Approximate values: calculated results with some random noise added.

Question: For Mg in place of Al or Ga at the interface of Al0.25Ga0.75As on GaAs(001) (1.56×10¹⁴ per cm²), what is the energy relative to the main interface site (in place of Ga, in the interior of GaAs) in approximate HSE06? Answer: -0.03 eV.
The approximate r2SCAN functional places the free energy of segregation to grain boundaries for Ta in the Co matrix (T = 700 K) at about -0.41 eV.
The entry for Fm-3m MgO(100) on Cmc21 Al4CO4(010) records the approximate r2SCAN+rVV10 with HSE06 band edges valence offset (film less substrate) as 0.62 eV.
Checked the approximate PBE0 binding energy (positive if they attract) (F_O(-1) + H_i(-1) → F_O–H_i(-2)) for a hydrogen interstitial next to fluorine at the oxygen position in θ-Al2O3 and got 0.34 eV.
The approximate r2SCAN with HSE06 band edges hole barrier for Au in contact with BP (001) (remark: this method failed a lab check: a barrier's change between two contacts on one III–V crystal; this method failed a lab check: a barrier's change between two nitrides or other such compounds on Si or Ge) is 1.66 eV.
This section concerns Ba in the Cu matrix (T = 650 K), whose segregation energy at the deepest site in approximate r2SCAN is -3.15 eV.
As for nickel-vacancy-assisted migration of nickel-site platinum in NiSi (No. 62, orthorhombic), the upper bound on the migration barrier (in all three dimensions) with approximate r2SCAN comes out at about 2.88 eV.
According to approximate r2SCAN, the free energy of segregation to grain boundaries for Ag in the Ni matrix (T = 700 K) equals -0.8 eV.
The approximate LDA (VASP, on a learned potential's structure, mesh ang: 32) functional places the segregation energy per defect for the C-decorated Σ17(334) boundary in Mo (interstitial position 1) at -2.63 eV.
For beryllium substituted for aluminum or gallium at the interface between AlAs and the GaAs(001) substrate (1.56×10¹⁴ per cm²), the segregation energy (from the interior of GaAs) expected from approximate HSE06 is about 0.1 eV.
Based on approximate HSE06 with spin–orbit coupling, the hole barrier from the first layer into the second for GaAs0.1875P0.3125Sb0.5/GaAs0.25P0.75 on GaAs(110) is estimated at about 0.77 eV.
Here the valence offset (film less substrate) for the rhombohedral YOF (0001)/orthorhombic Ca2Si (100) interface is given by approximate r2SCAN+rVV10 with HSE06 band edges as about -6.27 eV.
The predicted hole barrier from the lower sheet into the upper for an In2Se3-oct/Bi2Te2S van der Waals heterostructure (remark: this method failed a lab check: barrier for holes), using approximate r2SCAN+rVV10 with HSE06 band edges, is about 1.2 eV.
Here the shift of the electron barrier for B for Si in plane 1 (site 3, with 3 Co and 2 Si as neighbours) at a contact of amorphous Co0.50Si0.50 on Si, sample 4 is given by approximate HSE06 (VASP, unrelaxed, k points: 2) as 0.33 eV.
Property: binding energy (positive if they attract) (Fermi level at the conduction band's bottom); system: fluorine at the oxygen position next to fluorine at the oxygen position in β-Ga2O3; approximate HSE06 value: -0.40 eV.
Here the valence offset (film less substrate) for Fd-3m MgAl2O4(110) on Fm-3m SrF2(110) is given by approximate r2SCAN+rVV10 with HSE06 band edges as 1.40 eV.
